crystal	method	result
Fm-3m SrF2(110) on Fd-3m MgIn2S4(100)	ML-r2SCAN+rVV10 with HSE06 band edges	valence band discontinuity ΔEv (positive if higher in SrF2) -3.14 eV
InP(110) (F-43m)/Na2O(111) (Fm-3m) junction	ML-r2SCAN+rVV10 with HSE06 band edges	valence band discontinuity ΔEv (positive if higher in InP) 0.01 eV